Estimated by a model fitted to DFT

cubic BaSe(100)/hexagonal InGaO3(0001) interface
functional: ML-predicted r2SCAN+rVV10
separation work: 0.69 J m⁻²

bcc Cr(110)/rhombohedral ZnPtF6(12-32) interface
functional: ML-predicted r2SCAN+rVV10
remark: this method failed a lab check: work of separation
separation work: 4.8 J m⁻²

Pt(001)/MgWO4(010)
functional: ML-predicted r2SCAN+rVV10
remark: this method failed a lab check: a work of adhesion's change between two substrates
ideal work of separation (W_sep): 0.76 J m⁻²

tetragonal CrO2(100)/TiO2(110) (P42/mnm) interface
functional: ML-predicted r2SCAN+rVV10
remark: this method failed a lab check: work of separation
separation work: 1.09 J m⁻²

Im-3m Cs(110) on Fm-3m Au(100)
functional: ML-predicted r2SCAN+rVV10
separation work: 1.22 J m⁻²

P6/mmm VB2(10-12) on I4/mmm TaNi2(001)
functional: ML-predicted r2SCAN+rVV10
separation work: 5.27 J m⁻²

Cr(110)/CoSi2(111)
functional: ML-predicted r2SCAN+rVV10
remark: this method has passed no lab check, and failed one on pairs that react
ideal work of separation (W_sep): 3.9 J m⁻²

Pd(111) on CaTiO3(100) (orthorhombic perovskite structure)
functional: ML-predicted r2SCAN+rVV10
remark: this method failed a lab check: a work of adhesion's change between two substrates
ideal work of separation (W_sep): 1.08 J m⁻²

tetragonal YB4(100)/hexagonal Tm(0001) interface
functional: ML-predicted r2SCAN+rVV10
separation work: 3.14 J m⁻²

Sc(0001)/Si-terminated V3Si(111)
functional: ML-predicted r2SCAN+rVV10
remark: this method has passed no lab check, and failed one on pairs that react
ideal work of separation (W_sep): 3.57 J m⁻²

Pm-3m NiAl(110) on I-42d ZnSnAs2(110)
functional: ML-predicted r2SCAN+rVV10
remark: this method failed a lab check: work of separation
separation work: 1.61 J m⁻²

Pm-3m Fe4N(100) on Cmcm ZrSi(010)
functional: ML-predicted r2SCAN+rVV10
separation work: 5.02 J m⁻²

orthorhombic Y3TaO7(100)/cubic AlP(110) interface
functional: ML-predicted r2SCAN+rVV10
separation work: 1.32 J m⁻²

brownmillerite Ba2In2O5(100)/cubic Ag3PO4(100) interface
functional: ML-predicted r2SCAN+rVV10
separation work: 2.1 J m⁻²

tetragonal MnO2(110)/cubic ZnS(100) interface
functional: ML-predicted r2SCAN+rVV10
separation work: 1.04 J m⁻²

CuZn(110) on Ta-ended TaN(0001) (tungsten carbide structure)
functional: ML-predicted r2SCAN+rVV10
remark: this method has passed no lab check, and failed one on pairs that react
ideal work of separation (W_sep): 4.28 J m⁻²

hexagonal TaB2(10-11)/hexagonal Ta2AlC(0001) interface
functional: ML-predicted r2SCAN+rVV10
separation work: 4.89 J m⁻²

cubic AgBr(100)/orthorhombic Sb2Se3(100) interface
functional: ML-predicted r2SCAN+rVV10
separation work: 0.38 J m⁻²

monoclinic MoO2(10-1)/tetragonal Ta5Si3(101) interface
functional: ML-predicted r2SCAN+rVV10
separation work: 3.28 J m⁻²

face-centered cubic Ni(110)/hexagonal Ru2B3(10-10) interface
functional: ML-predicted r2SCAN+rVV10
separation work: 4.27 J m⁻²

cubic YMg(100)/cubic LaPt2(110) interface
functional: ML-predicted r2SCAN+rVV10
separation work: 3.48 J m⁻²

Fe(110)/LaInO3(010)
functional: ML-predicted r2SCAN+rVV10
remark: this method failed a lab check: a work of adhesion's change between two substrates
ideal work of separation (W_sep): 2.44 J m⁻²

cubic Ca(111)/orthorhombic BaH2(100) interface
functional: ML-predicted r2SCAN+rVV10
remark: this method failed a lab check: work of separation
separation work: 0.72 J m⁻²

Ni(001)/LaGaO3(010)
functional: ML-predicted r2SCAN+rVV10
remark: this method failed a lab check: a work of adhesion's change between two substrates
ideal work of separation (W_sep): 2.42 J m⁻²

cubic V3Sb(110)/tetragonal LaOF(100) interface
functional: ML-predicted r2SCAN+rVV10
remark: this method failed a lab check: work of separation
separation work: 2.12 J m⁻²

I4/m Ti5Te4(100) on R-3c NdAlO3(11-20)
functional: ML-predicted r2SCAN+rVV10
remark: this method failed a lab check: work of separation
separation work: 0.69 J m⁻²

P42/mnm Ti2N(111) on P63/mmc Nb2AlC(10-10)
functional: ML-predicted r2SCAN+rVV10
separation work: 2.61 J m⁻²

enargite-type Cu3PSe4(010)/hexagonal PrBr3(10-10) interface
functional: ML-predicted r2SCAN+rVV10
separation work: 0.22 J m⁻²

tetragonal Ta3B2(111)/hexagonal NiSb(0001) interface
functional: ML-predicted r2SCAN+rVV10
separation work: 4.27 J m⁻²

orthorhombic YF3(010)/orthorhombic Rh2S3(010) interface
functional: ML-predicted r2SCAN+rVV10
separation work: 0.37 J m⁻²

CsCl-type HoHg(110)/orthorhombic ScSi(010) interface
functional: ML-predicted r2SCAN+rVV10
separation work: 1.94 J m⁻²

I-43d Sc4C3(110) on R-3 ZnTiO3(10-14)
functional: ML-predicted r2SCAN+rVV10
separation work: 3.04 J m⁻²